a-(Ta2O5)0.94(Lu2O3)0.06; ML-r2SCAN (remark: a learned potential made the glass); low-frequency dielectric constant: 18.5
a-(Al2O3)0.923(HfO2)0.077; ML-r2SCAN (remark: a learned potential made the glass); low-frequency dielectric constant: 9.0
amorphous Cu87Hf8Ta5 oxide; ML-r2SCAN (remark: a learned potential made the glass); low-frequency dielectric constant: 15.1
a-Si0.96Mg0.04O1.377N0.388; ML-r2SCAN (remark: a learned potential made the glass); low-frequency dielectric constant: 4.96
amorphous Bi48Ba27In25 oxide; ML-r2SCAN (remark: a learned potential made the glass); low-frequency dielectric constant: 16.5
a-Sn10Ge22Se32S36; ML-r2SCAN (remark: a learned potential made the glass); low-frequency dielectric constant: 8.8
amorphous Co74Ta26 oxide; ML-r2SCAN (remark: a learned potential made the glass); low-frequency dielectric constant: 15.4
a-(Ta2O5)0.587(ZrO2)0.175(SiO2)0.127(TiO2)0.111; ML-r2SCAN (remark: a learned potential made the glass); low-frequency dielectric constant: 17.7
amorphous As34S28Se38; ML-r2SCAN (remark: a learned potential made the glass); low-frequency dielectric constant: 9.5
a-(Bi2O3)0.25(ZnO)0.425(GeO2)0.325; ML-r2SCAN (remark: a learned potential made the glass); low-frequency dielectric constant: 17.3
a-(ZrO2)0.688(SiO2)0.254(Al2O3)0.058; ML-r2SCAN (remark: a learned potential made the glass); low-frequency dielectric constant: 15.8
a-(In2O3)0.242(ZnO)0.373(SnO2)0.385; ML-r2SCAN (remark: a learned potential made the glass); low-frequency dielectric constant: 15.3
a-(ZnO)0.663(SnO2)0.171(Ga2O3)0.07(ZrO2)0.096; ML-r2SCAN (remark: a learned potential made the glass); low-frequency dielectric constant: 14.6
a-(TeO2)0.767(MgO)0.197(Ga2O3)0.036; ML-r2SCAN (remark: a learned potential made the glass); low-frequency dielectric constant: 17.6
a-(Ta2O5)0.722(Bi2O3)0.13(SiO2)0.148; ML-r2SCAN (remark: a learned potential made the glass); low-frequency dielectric constant: 18.4
a-Zn19In9Se72; ML-r2SCAN (remark: a learned potential made the glass); low-frequency dielectric constant: 13.1
a-(La2O3)0.304(Ta2O5)0.296(SrO)0.4; ML-r2SCAN (remark: a learned potential made the glass); low-frequency dielectric constant: 18.6
a-Ge21Sb8Se71; ML-r2SCAN (remark: a learned potential made the glass); low-frequency dielectric constant: 9.9
a-Mg13S87; ML-r2SCAN (remark: a learned potential made the glass); low-frequency dielectric constant: 5.84
amorphous Al77Si12B11 oxynitride with 16% N; ML-r2SCAN (remark: a learned potential made the glass); low-frequency dielectric constant: 7.9
amorphous Hf38Ni29Ti26Al7 oxide; ML-r2SCAN (remark: a learned potential made the glass); low-frequency dielectric constant: 19.3
amorphous Mo68Al32 oxide; ML-r2SCAN (remark: a learned potential made the glass); low-frequency dielectric constant: 9.2
amorphous Na oxynitride with 39% N; ML-r2SCAN (remark: a learned potential made the glass); low-frequency dielectric constant: 10.7
a-Zn0.9Te0.1O0.44N0.44; ML-r2SCAN (remark: a learned potential made the glass); low-frequency dielectric constant: 14.7
amorphous Zn88Al12 oxynitride with 14% N; ML-r2SCAN (remark: a learned potential made the glass); low-frequency dielectric constant: 12.0
a-(Ta2O5)0.631(Al2O3)0.171(ZrO2)0.198; ML-r2SCAN (remark: a learned potential made the glass); low-frequency dielectric constant: 16.3
a-(SiO2)0.76(Nb2O5)0.17(TiO2)0.07; ML-r2SCAN (remark: a learned potential made the glass); low-frequency dielectric constant: 6.94
amorphous Hf51Y28Al21 oxynitride with 8% N; ML-r2SCAN (remark: a learned potential made the glass); low-frequency dielectric constant: 17.9
a-(SiO2)0.696(K2O)0.196(Al2O3)0.07(TiO2)0.038; ML-r2SCAN (remark: a learned potential made the glass); low-frequency dielectric constant: 5.81
a-(HfO2)0.73(MgO)0.27; ML-r2SCAN (remark: a learned potential made the glass); low-frequency dielectric constant: 17.6
a-(Al2O3)0.83(Y2O3)0.17; ML-r2SCAN (remark: a learned potential made the glass); low-frequency dielectric constant: 10.2
amorphous Zn68Zr15Ga11Sn6 oxide; ML-r2SCAN (remark: a learned potential made the glass); low-frequency dielectric constant: 15.0